Wherever a method is named below, the value is a machine-learned estimate of what it would give, not a calculation or measurement. Some random noise has been added.

With exchange and correlation described by ML-estimated r2SCAN meta-GGA, the dopant segregation energy (positive if the dopant prefers the semiconductor interior to every interface site) for the ScRu (relaxed from COD 1523180)/Si(111) interface with P at a site normally held by Si (remark: an idealized interface) is -1.34 eV.
Entry for the Se_N–Li_i center in β-Si3N4 (P6_3/m): ML-estimated HSE06 hybrid DFT binding energy E_b (isolated defects minus complex) for neutral pair from neutral constituents = about 0.1 eV.
In the ML-estimated r2SCAN meta-GGA description of the Pd/SiGe(110) heterointerface hosting an interstitial Zn atom (remark: an idealized interface), the segregation energy per atom (most stable interface position minus a position inside the semiconductor) is about -2.7 eV.
What does ML-estimated r2SCAN meta-GGA give for the relaxed work of separation of the Sn(100)/B-terminated ScB₂(112̄1) interface after the addition of F impurities at 5.7e14 cm⁻² (remark: not checked against measurements)? about 0.75 J/m².
For the neutral-interstitial binding energy of Si containing interstitial Ti attached to a vacancy whose nearest neighbours include four Ge, ML-estimated HSE06 hybrid DFT yields about 3.2 eV.
Estimated pair binding strength (energy by which the neutral pair lies below its separate neutral constituents) for the Se_S substitutional defect next to Ge at a site normally held by Mo in monolayer MoS₂ (ML-estimated HSE06 hybrid DFT): 0.14 eV.
The relaxed interfacial work of separation that ML-estimated r²SCAN+rVV10 assigns to Cu(111) in contact with LaScO₃(100) across an interface containing Cr at 4.4 atoms per nm² (remark: this method failed a lab check: a work of adhesion's change between two substrates) is 1.2 J/m².
The pair binding energy for neutral pair from neutral constituents (> 0 is attractive) obtained with ML-estimated HSE06 hybrid DFT for a Hf dopant on a Si site next to a Ni dopant on a Si site in zinc blende SiGe (atomically ordered alloy) is 1.07 eV.
The ML-estimated r2SCAN meta-GGA data give the interface segregation energy for an extra Sc atom between lattice sites at the Si(110) face beneath a layer of W (bcc) (remark: an idealized interface) as -2.6 eV.
